Surrogate-model predictions

Crystal & Method & Remark & Work of separation [J/m²] \\
\hline
orthorhombic SrZrO$_{3}$ (010) covered by cubic Ni$_{3}$Ge (100) & ML-estimated r²SCAN+rVV10 & this method failed a lab check: work of separation & 2.28 \\
tetragonal Zr$_{5}$Te$_{4}$ (110) covered by rhombohedral As (0001) & ML-estimated r²SCAN+rVV10 & - & 0.62 \\
R-3m PtCoO2(0001) on P63/mmc MgMoN2(0001) & ML-estimated r²SCAN+rVV10 & this method failed a lab check: work of separation & 4.64 \\
TaN (11-20) [P-62m] covered by hexagonal Nb$_{2}$AlC (0001) & ML-estimated r²SCAN+rVV10 & - & 4.58 \\
Cr(110) on C(0001) (graphite structure) & ML-estimated r²SCAN+rVV10 & this method failed its lab check & 1.14 \\
orthorhombic Ir$_{2}$Si (001) covered by cubic LuMg (100) & ML-estimated r²SCAN+rVV10 & - & 4.41 \\
rhombohedral CaMgC$_{2}$O$_{6}$ (10-14) covered by cubic Co$_{2}$MnSi (211) & ML-estimated r²SCAN+rVV10 & this method failed a lab check: work of separation & 0.79 \\
orthorhombic MoP$_{2}$ (010) covered by hexagonal WC (10-11) & ML-estimated r²SCAN+rVV10 & - & 2.7 \\